Surrogate-model predictions

Ta2Ni(211) [I4/mcm]/Ag(111) [Fm-3m] stack
functional: ML-estimated r2SCAN+rVV10
work per unit area to separate the interface into two free surfaces: 3.1 J/m2

Fm-3m Co(100) on Fm-3m TiN(100)
functional: ML-estimated r2SCAN+rVV10
work per unit area to separate the interface into two free surfaces: 2.6 J/m2